Surrogate-model predictions

- Si in Fd-3m, Hf migration by the vacancy mechanism, diamond-cubic, on Si's site, paired with a vacancy of Si, charge -2: ML-predicted r²SCAN migration barrier 2.25 eV
- cadmium telluride (CdTe) in F-43m, Cd-vacancy-assisted migration of Cd-site La, zinc-blende, q = -1: surrogate HSE06 migration barrier 1.48 eV
- rutile SnO2 in P42/mnm, Ga on Sn's site next to interstitial Na: ML-HSE06 (remark: shallow levels aren't counted) (+1/0) CTL above the VBM 0.32 eV
- IGZO (InGaZnO4) in P2/m, complex of an interstitial F atom and an interstitial Fe atom, an ordered alloy: estimated HSE06 complex binding energy (positive means attraction) for EF at the VBM 0.49 eV
- tetragonal germania, complex of an interstitial Cl atom and an interstitial Ni atom: ML-HSE06 (remark: shallow levels aren't counted) (+1/0) CTL above the VBM 2.76 eV
- 2H-MoS2 in P63/mmc, F on S's site next to Se on S's site: ML-estimated HSE06 (remark: shallow levels aren't counted) (+1/0) CTL above the VBM 0.54 eV
- tetragonal stannous oxide, complex of C replacing O and P replacing Sn: ML-HSE06 complex binding energy (positive means attraction) for C_{O}^{×} + P_{Sn}^{•} + 2 h⁺ → (C_{O}–P_{Sn})^{•••} 2.13 eV
- ZrO2 in P21/c, Y migration by the interstitial mechanism, monoclinic, charge +3: ML-predicted r²SCAN migration barrier 2.15 eV
- indium(III) oxide (In2O3) in Ia-3, diffusion of interstitial As, bixbyite, q = -1: estimated r²SCAN migration barrier 1.32 eV
- θ-aluminum oxide in C2/m, complex of Ba replacing Al and Ta replacing Al: surrogate HSE06 (remark: shallow levels aren't counted) (0/−1) CTL below the CBM 1.13 eV
- TiSi2 in Fddd, O migration by the vacancy mechanism, C54, on Si's site, paired with a vacancy of Si: ML-estimated r²SCAN migration barrier 1.04 eV
- 2H-aluminum nitride, complex of an Al monovacancy and an interstitial Cr atom: ML-predicted HSE06 complex binding energy (positive means attraction) for V_{Al}^{×} + Cr_{i}^{••} → (V_{Al}–Cr_{i})^{••} 3.75 eV
- wurtzite gallium(III) nitride, complex of Mg replacing Ga and a N monovacancy: estimated HSE06 complex binding energy (positive means attraction) for Mg_{Ga}′ + V_{N}^{•} → (Mg_{Ga}–V_{N})^{×} 0.95 eV
- boron arsenide (BAs) in F-43m, diffusion of interstitial N, zinc-blende, q = 0: estimated r²SCAN migration barrier 1.53 eV
- 4H-silicon carbide, complex of Sn replacing Si and an interstitial O atom: estimated HSE06 (remark: shallow levels aren't counted) (0/−2) CTL above the VBM 2.38 eV
- 2H-WSe2 in P63/mmc, Cd on W's site next to Na on W's site: ML-HSE06 complex binding energy (positive means attraction) for Cd_{W}′ + Na_{W}′ → (Cd_{W}–Na_{W})′′ 0.93 eV
- scandia (Sc2O3) in Ia-3, diffusion of interstitial Sr, bixbyite, q = +2: ML-predicted r²SCAN migration barrier 1.9 eV
- HZO (HfZrO4) in Pc, complex of F replacing O and Mg replacing Zr, an ordered alloy: ML-estimated HSE06 complex binding energy (positive means attraction) for F_{O}^{•} + Mg_{Zr}^{×} → (F_{O}–Mg_{Zr})^{•} 0.68 eV
- hexagonal La2O3 in P-3m1, Al on La's site next to C on La's site: ML-HSE06 complex binding energy (positive means attraction) for Al_{La}^{•} + C_{La}^{••} → (Al_{La}–C_{La})^{•••} 0.57 eV
- ZB indium(III) phosphide, complex of Mn replacing In and an In monovacancy: ML-HSE06 complex binding energy (positive means attraction) for Mn_{In}′ + V_{In}′′ → (Mn_{In}–V_{In})′′′ -0.2 eV
- B4 zinc(II) oxide, complex of Al replacing Zn and P replacing Zn: ML-HSE06 complex binding energy (positive means attraction) for neutral pair from neutral constituents -0.45 eV
- fluorite calcium fluoride, complex of W replacing Ca and W replacing Ca: ML-predicted HSE06 complex binding energy (positive means attraction) for neutral pair from neutral constituents 1.67 eV
- C-type yttria, complex of Ge replacing Y and an interstitial N atom: ML-predicted HSE06 complex binding energy (positive means attraction) for EF at midgap 1.37 eV
- diamond-cubic Ge in Fd-3m, Al on Ge's site next to interstitial Co: estimated HSE06 complex binding energy (positive means attraction) for Al_{Ge}′ + Co_{i}^{•} → (Al_{Ge}–Co_{i})^{×} 0.5 eV